Output of a DFT surrogate for materials that may not exist

- orthorhombic cadmium germanium nitride (#33), O_N defect: ML-HSE06 hybrid DFT (remark: further charges may be stable) transition level above valence band (+1/0) 2.24 eV
- PdSe2O5 (C2/c), Tm on Pd's site: ML-r²SCAN+rVV10 with HSE06 band edges (remark: further charges may be stable; 4f levels left out) transition level above valence band (+1/0) 1.92 eV
- LiTaO3 (R3c), C on O's site: ML-r²SCAN with HSE06 band edges (remark: further charges may be stable) transition level above valence band (+1/0) 3.47 eV
- orthorhombic gold(III) oxide (#43), H_i defect: ML-HSE06 hybrid DFT (remark: further charges may be stable) transition level above valence band (+1/0) 1.89 eV
- trigonal tin dioxide (#164), v_Sn defect: ML-HSE06 hybrid DFT (remark: further charges may be stable) transition level above valence band (+1/0) 1.57 eV
- cubic gallium arsenide (#216), As_Ga defect: ML-DD-RSH-CAM (remark: further charges may be stable) transition level above valence band (+1/0) 0.91 eV
- cubic Na2MgSi (#215), Na_i defect: ML-DD-RSH-CAM (remark: further charges may be stable) transition level above valence band (+1/0) 0.52 eV
- cubic Ba4Sb6O19 (#197), Si_Sb defect: ML-HSE06 hybrid DFT (remark: further charges may be stable) transition level above valence band (+1/0) 0.54 eV
- tetragonal CZTS (#121), Al_Zn defect: ML-HSE06 hybrid DFT (remark: further charges may be stable) transition level above valence band (+1/0) 1.11 eV
- tetragonal Ca2MgTi2O7 (#113), v_O defect: ML-DD-RSH-CAM (remark: further charges may be stable) transition level above valence band (+1/0) 5.33 eV
- rhombohedral lanthanum lutetium oxide (#167), Lu_La defect: ML-r²SCAN with HSE06 band edges (remark: further charges may be stable) transition level above valence band (+1/0) 0.61 eV
- Li4Ca2MgSi2N6 (C2/m), Lu on Ca's site: ML-HSE06 hybrid DFT (remark: further charges may be stable) transition level above valence band (+1/0) 4.14 eV
- monoclinic ErMoO4F (#14), Zr_Er defect: ML-HSE06 hybrid DFT (remark: further charges may be stable; 4f levels left out) transition level above valence band (+1/0) 4.06 eV
- CsBaBiTeO6 (P4/nmm), Cl on O's site: ML-HSE06 hybrid DFT (remark: further charges may be stable) transition level above valence band (+1/0) 2.16 eV
- LaMnInTe3 (Cmcm), Ta on Mn's site: ML-DD-RSH-CAM (remark: further charges may be stable) transition level above valence band (+1/0) 1.04 eV
- InAlP2 (P-4m2), P vacancy: ML-HSE06 hybrid DFT (remark: further charges may be stable) transition level above valence band (+1/0) 1.59 eV
- cubic NaY3GeS3 (#214), F_S defect: ML-r²SCAN+rVV10 with HSE06 band edges (remark: further charges may be stable) transition level above valence band (+1/0) 0.63 eV
- monoclinic Al4GeO8 (#12), Si_Al defect: ML-HSE06 hybrid DFT (remark: further charges may be stable) transition level above valence band (+1/0) 5.59 eV
- triclinic BaAl2(P2O7)2 (#2), Ti_Al defect: ML-r²SCAN with HSE06 band edges (remark: further charges may be stable) transition level above valence band (+1/0) 3.81 eV
- monoclinic lithium orthotantalate (#13), O_i defect: ML-r²SCAN with HSE06 band edges (remark: further charges may be stable) transition level above valence band (+1/0) 1.39 eV
- orthorhombic magnesium bromide (#60), O_Br defect: ML-HSE06 hybrid DFT (remark: further charges may be stable) transition level above valence band (+1/0) 1.08 eV
- chalcopyrite MgSnP2, v_P defect: ML-HSE06 hybrid DFT (remark: further charges may be stable) transition level above valence band (+1/0) 0.86 eV
- rhombohedral BiSbTe3 (#160), Fe_Te defect: ML-HSE06 hybrid DFT (remark: further charges may be stable) transition level above valence band (+1/0) 0.11 eV
- cubic Mg7ZnTe8 (#216), Te_Zn defect: ML-r²SCAN+rVV10 with HSE06 band edges (remark: further charges may be stable) transition level above valence band (+1/0) 0.72 eV